lutetium iron germanide (LuFeGe) in Pnma, neutral vacancy on the Ge sublattice, Ge-rich / ML-DFT (r2SCAN) / E_form 3.28 eV
Fe4SiAs2 in I4/mcm / ML-DFT (r2SCAN) / bulk modulus K 101 GPa
ThNi2(10-10) (P6/mmm)/zinc sulfide (110) (F-43m) stack, lattice match 3 / ML-r2SCAN+rVV10 with HSE06 band edges (remark: this method failed a lab check) / φBn 1.24 eV
gallium zirconium oxide (Ga3ZrO6) in C2/m, Zr-site Al, in the growth that favours it most / ML-r2SCAN with HSE06 band edges (remark: further charges may be stable) / defect formation energy at mid-gap 0.73 eV
intermetallic OsPtAl2 in Cmcm / ML-DFT (r2SCAN) / bulk modulus K 222 GPa
intermetallic Ta4SnPt3Pb3 in I-42m / ML-DFT (r2SCAN) / ΔHf -0.31 eV atom⁻¹
zirconium disulfide monolayer on an yttrium(0001) electrode / ML-r2SCAN+rVV10 / unrelaxed W_sep 3.01 J m-2
TlGeS2 in Pnma, F on S's site, in the growth that favours it most / ML-r2SCAN+rVV10 with HSE06 band edges (remark: further charges may be stable) / defect formation energy at mid-gap 0.58 eV
Ta2SiAs2P6Pb3 in P-3m1 / ML-r2SCAN+rVV10 / predicted VBM–CBM gap 0.00 eV
intermetallic TiCuAu7In in Cm, (113) facet / ML-DFT (r2SCAN) / r²SCAN adsorption energy of H2O -0.92 eV
YAgTe2 in P21/c, (11-1) surface / ML-DFT (r2SCAN) / valence band maximum below the vacuum level 5.26 eV
AuAg8In4ZrMg7 in P-3m1, (21-30) facet / an ML model of the study of adsorption in HSE06 (starting from r2SCAN+rVV10's structures) / hybrid-DFT (HSE06) adsorption energy for *S -2.20 eV
nickel tungstate (NiWO4) in I41/a / ML-DFT (r2SCAN) / ε∞ 5.16
Bi2MoO6(100) (Pca21)/copper germanium sulfide (010) (Cc) heterojunction / ML-r2SCAN+rVV10 with HSE06 band edges / VBM of Bi2MoO6 relative to Cu2GeS3 -2.45 eV
AgBr in Cmcm / ML-evGW0 / predicted VBM–CBM gap 2.33 eV
barium calcium carbonate (BaCa(CO3)2) in R-3c, (01-18) facet / ML-DFT (r2SCAN) / valence band maximum below the vacuum level 5.66 eV
platinum(111) (Fm-3m)/nickel monoboride (010) (Cmcm) interface / ML-r2SCAN+rVV10 (remark: this method failed a lab check) / interface separation energy 3.48 J m-2
RbGeBr2F in P21/c / ML-r2SCAN+rVV10 / CBM effective mass 0.83 m0
Bi5O10Cl2Br3 in C2/m, at 300 K / ML-DFT (r2SCAN) / lattice thermal conductivity κ_pure of isotopically pure material 0.76 W/mK
sodium tin arsenide (NaSn2As2) in R-3m / ML-DFT (r2SCAN) / predicted VBM–CBM gap 0.00 eV
amorphous Si55Al23Ge22 oxide / ML-r2SCAN with HSE06's shift (remark: a learned potential made the glass; this method failed a lab check) / predicted optical gap E_opt from Tauc extrapolation 5.54 eV
iron phosphate (FePO4) in C2221, (041) facet / ML-RPBE / OH adsorption energy using the revised PBE functional of Hammer, Hansen and Nørskov 1.26 eV
GdY3V4O16 in C222 / ML-r2SCAN+U and HSE06 / static relative permittivity 11.3
zinc oxide (10-10)–lead interface / ML-DFT (r2SCAN) / interface energy 0.81 J m-2
Mg0.6875Hg0.3125Se/Al0.125Ga0.875As0.0625Sb0.9375 grown on InAs(110) / ML-HSE06 with spin–orbit coupling (remark: this method failed a lab check) / CBM of Al0.125Ga0.875As0.0625Sb0.9375 relative to Hg0.3125Mg0.6875Se 0.54 eV
calcium palladium phosphide (Ca2Pd3P) in P2/m, neutral vacancy on the Pd sublattice, Pd-rich / ML-DFT (r2SCAN) / E_form 1.36 eV
TlO_x-inserted amorphous SiO2/HfO2 at a cation dose of 10.9×10¹⁴ cm⁻² / ML-DFT (r2SCAN) (remark: a learned potential made the glass; this method failed a lab check; the HfO2 is largely crystalline) / threshold voltage shift ΔVth -1.157 V
PbSn0.75Zr0.25O3/PbHf0.25Zr0.75O3 grown on BaHf0.25Ge0.75O3(001) / an ML model of a dielectric-dependent hybrid with spin–orbit coupling (remark: this method failed a lab check) / VBM of PbZr0.25Sn0.75O3 relative to PbZr0.75Hf0.25O3 -0.22 eV
gallium oxide (01-12) (R-3c)/boron phosphide (110) (F-43m) interface, lattice match 3 / ML-r2SCAN+rVV10 (remark: this method failed a lab check) / interface separation energy 2.16 J m-2
Mg2Si2As3P in C2, vacancy on the P sublattice / ML-hybrid DFT (HSE06) (remark: further charges may be stable) / acceptor level (0/1-) above Ev 1.13 eV
Si20S39 in P1, (113) facet, from the bulk band edges / ML-r2SCAN+rVV10 / valence band maximum below the vacuum level 6.31 eV
C8H16N6NiO4 in P21/c / ML-r2SCAN+rVV10 / ΔHf -0.34 eV atom⁻¹